Task: estimate the ML-HSE06 result for Zr on the Sc site in InLi$_4$S$_8$Sc$_3$ (space group R-3m) (remark: further charges may be stable).
Answer: (+/0) defect level above the top of the valence band 2.04 eV

Task: estimate the ML-r2SCAN with HSE06 band edges result for a Ge monovacancy in BaGe$_{54}$HfSn (space group P2$_1$/m) (remark: further charges may be stable).
Answer: (+/0) defect level above the top of the valence band 0.01 eV

Q: What does ML-r2SCAN with HSE06 band edges give for a Se-on-Zn antisite in BeSe$_2$Zn (space group I-42d) (remark: further charges may be stable)?
A: The (+/0) defect level above the top of the valence band is 0.74 eV.

Q: What does ML-r2SCAN with HSE06 band edges give for Br on the O site in yttrium oxytungstate (Y$_2$WO$_6$) (space group P2$_1$2$_1$2$_1$) (remark: further charges may be stable)?
A: The (+/0) defect level above the top of the valence band is 3.95 eV.

Task: estimate the ML-HSE06 result for La on the Ca site in Ba$_2$CaP$_2$ (space group Ibam) (remark: further charges may be stable).
Answer: (+/0) defect level above the top of the valence band 1.51 eV

Task: estimate the ML-HSE06 result for a H interstitial in CuO$_2$Y (space group R-3m) (remark: further charges may be stable).
Answer: (+/0) defect level above the top of the valence band 1.51 eV

Q: What does ML-HSE06 give for interstitial O in Al2GeO5 (space group P-1) (remark: further charges may be stable)?
A: The (+/0) defect level above the top of the valence band is 1.19 eV.

Task: estimate the ML-r2SCAN+rVV10 with HSE06 band edges result for a Te self-interstitial in Te$_4$Tl$_2$Zn$_3$ (space group Ibam) (remark: further charges may be stable).
Answer: (+/0) defect level above the top of the valence band 0.28 eV